# Machine-learning estimates for known or invented materials (not calculations)

amorphous N66B18Si16 oxide; ML-r2SCAN with HSE06's shift (remark: a learned potential made the glass; this method failed a lab check); estimated optical gap E_opt from Tauc extrapolation: 4.6 eV
amorphous 39.9Nb2O5-60.1TiO2 (mol%); ML-r2SCAN with HSE06's shift (remark: a learned potential made the glass; this method failed a lab check); estimated optical gap E_opt from Tauc extrapolation: 4.1 eV
amorphous 52.1CaO-43.8SiO2-4.2Al2O3 (mol%); ML-r2SCAN with HSE06's shift (remark: a learned potential made the glass; this method failed a lab check); estimated optical gap E_opt from Tauc extrapolation: 6.1 eV
amorphous 96GeO2-4TiO2 (mol%); ML-r2SCAN with HSE06's shift (remark: a learned potential made the glass; this method failed a lab check); estimated optical gap E_opt from Tauc extrapolation: 5.0 eV
amorphous Ge12Ga10Te44Se34; ML-r2SCAN with HSE06's shift (remark: a learned potential made the glass; this method failed a lab check); estimated optical gap E_opt from Tauc extrapolation: 0.8 eV
amorphous 44ZrO2-35SnO2-21ZnO (mol%); ML-r2SCAN with HSE06's shift (remark: a learned potential made the glass; this method failed a lab check); estimated optical gap E_opt from Tauc extrapolation: 3.9 eV
amorphous Hf78Zr15Mg7 oxide; ML-r2SCAN with HSE06's shift (remark: a learned potential made the glass; this method failed a lab check); estimated optical gap E_opt from Tauc extrapolation: 5.4 eV
a-Sb59S41; ML-r2SCAN with HSE06's shift (remark: a learned potential made the glass; this method failed a lab check); estimated optical gap E_opt from Tauc extrapolation: 0.7 eV
amorphous 56.2B2O3-43.8SiO2 (mol%); ML-r2SCAN with HSE06's shift (remark: a learned potential made the glass; this method failed a lab check); estimated optical gap E_opt from Tauc extrapolation: 8.1 eV
a-Si14Ge15Te56Se15; ML-r2SCAN with HSE06's shift (remark: a learned potential made the glass; this method failed a lab check); estimated optical gap E_opt from Tauc extrapolation: 0.8 eV
amorphous Mo57B25Hf18 oxide; ML-r2SCAN with HSE06's shift (remark: a learned potential made the glass; this method failed a lab check); estimated optical gap E_opt from Tauc extrapolation: 4.1 eV
amorphous Sc37La34Hf29 oxide; ML-r2SCAN with HSE06's shift (remark: a learned potential made the glass; this method failed a lab check); estimated optical gap E_opt from Tauc extrapolation: 5.4 eV